{"compound": "MgAsPAu5", "space_group": "No. 13", "method": "ML-r2SCAN", "formation energy per atom [eV per atom]": -0.1}
{"compound": "orthorhombic InSmO3", "method": "ML-r2SCAN+rVV10", "bulk modulus B [GPa]": 173}